ML estimates for known or invented materials.

| Compound | Symmetry | Theory | Net moment [μB per atom] |
|---|---|---|---|
| Ru2PdSn | I4/mmm | ML-DFT (r2SCAN) | 0.004 |